Estimated by a model fitted to DFT

magnesium aluminate (111) with a tungsten carbide (11-20) overlayer
functional: ML-estimated r2SCAN+rVV10
remark: this method failed a lab check: work of separation
work of separation: 2.97 J/m²

Cu2CdSnTe4(001) with a fcc cobalt(100) overlayer
functional: ML-estimated r2SCAN+rVV10
remark: this method failed a lab check: work of separation
work of separation: 1.95 J/m²

Cmcm CaTi2O4(001) on Fm-3m Ag(111)
functional: ML-estimated r2SCAN+rVV10
work of separation: 1.58 J/m²

sodium telluride (111) with a scandium dodecaboride (111) overlayer
functional: ML-estimated r2SCAN+rVV10
remark: this method failed a lab check: work of separation
work of separation: 0.61 J/m²

Cr(110) on TiSi(110) (FeB structure)
functional: ML-estimated r2SCAN+rVV10
remark: this method has passed no lab check, and failed one on pairs that react
work of separation: 3.57 J/m²

tin(100) on barium tungstate (101)
functional: ML-estimated r2SCAN+rVV10
remark: this method failed a lab check: a work of adhesion's change between two substrates
work of separation: 0.44 J/m²

dicalcium aluminate (010) with a pentatitanium trisilicide (10-10) overlayer
functional: ML-estimated r2SCAN+rVV10
remark: this method failed a lab check: work of separation
work of separation: 2.56 J/m²

Fm-3m Mg2Ge(110) on I4/mmm Ca4Sb2O(001)
functional: ML-estimated r2SCAN+rVV10
work of separation: 0.64 J/m²

silicon diselenide (010) with a KNdS2(10-14) overlayer
functional: ML-estimated r2SCAN+rVV10
work of separation: 0.27 J/m²

Hf5Al3N(10-10) with a Co2FeAl(110) overlayer
functional: ML-estimated r2SCAN+rVV10
work of separation: 4.01 J/m²

tetragonal zirconia(101) with a nickel(111) overlayer
functional: ML-estimated r2SCAN+rVV10
remark: this method failed a lab check: work of separation
work of separation: 1.52 J/m²

tetragonal yttrium disilicide (101) with a Ta3B2(100) overlayer
functional: ML-estimated r2SCAN+rVV10
work of separation: 4.01 J/m²

tetragonal zirconia(101) with an aluminum nitride (0001)B overlayer
functional: ML-estimated r2SCAN+rVV10
work of separation: 1.93 J/m²

iron rhodium (100) with a rhodium monotelluride (10-10) overlayer
functional: ML-estimated r2SCAN+rVV10
work of separation: 2.65 J/m²

niobium diarsenide (001) with a Ta3B2(111) overlayer
functional: ML-estimated r2SCAN+rVV10
work of separation: 3.77 J/m²

SrMg2As2(0001) with a bcc tungsten(100) overlayer
functional: ML-estimated r2SCAN+rVV10
remark: this method failed a lab check: work of separation
work of separation: 2.42 J/m²

BaMg2Bi2(10-11) with a tungsten ditelluride (001) overlayer
functional: ML-estimated r2SCAN+rVV10
remark: this method failed a lab check: work of separation
work of separation: 0.39 J/m²

F-43m CdTe(100) on R-3m CdCl2(0001)
functional: ML-estimated r2SCAN+rVV10
work of separation: 0.18 J/m²

K2MgH4(001) with a barium hydride (100) overlayer
functional: ML-estimated r2SCAN+rVV10
work of separation: 0.47 J/m²

Hf3AlN(001) with a magnesium(0001) overlayer
functional: ML-estimated r2SCAN+rVV10
work of separation: 2.29 J/m²

lanthanum fluoride selenide (10-10) with a Ba3TiS5(001) overlayer
functional: ML-estimated r2SCAN+rVV10
work of separation: 0.88 J/m²

gold(I) bromide (001) with a Hf3Te2(001) overlayer
functional: ML-estimated r2SCAN+rVV10
remark: this method failed a lab check: work of separation
work of separation: 0.25 J/m²

P63/mmc Be(10-10) on F-43m NdPdBi(110)
functional: ML-estimated r2SCAN+rVV10
remark: this method failed a lab check: work of separation
work of separation: 2.03 J/m²

nickel(001) on molybdenum trioxide (100)
functional: ML-estimated r2SCAN+rVV10
remark: this method failed a lab check: a work of adhesion's change between two substrates
work of separation: 1.65 J/m²